Estimates for ideal, clean interfaces

Formula; Functional; Remark; Result
PtSb(10-11) [P63/mmc] on top of BiSe2(10-1) [C2/m]; surrogate r2SCAN+rVV10; this method failed a lab check: work of separation; work of separation per unit area 1.38 J/m²
V3S(100) [I-42m] on top of NbAu2(10-11) [P6/mmm]; surrogate r2SCAN+rVV10; -; work of separation per unit area 3.45 J/m²
MgPd(100) [Pm-3m] on top of Ho(10-10) [P63/mmc]; surrogate r2SCAN+rVV10; -; work of separation per unit area 3.4 J/m²
P4/nmm PbClF(001) on R-3m LaCuO2(01-12); surrogate r2SCAN+rVV10; -; work of separation per unit area 0.47 J/m²
Pnma Co2Si(101) on Im-3m Mo(100); surrogate r2SCAN+rVV10; -; work of separation per unit area 4.86 J/m²
SrZrO3(100) [Pm-3m] on top of YSF(10-10) [P63/mmc]; surrogate r2SCAN+rVV10; -; work of separation per unit area 0.73 J/m²
Pb(001) on ZrO2(001) (baddeleyite structure); surrogate r2SCAN+rVV10; this method failed a lab check: a work of adhesion's change between two substrates; interface separation energy 0.47 J/m²
PdSi(101) [Pnma] on top of AlInN2(010) [Pmc21] [wurtzite (10-10)]; surrogate r2SCAN+rVV10; this method failed a lab check: work of separation; work of separation per unit area 2.25 J/m²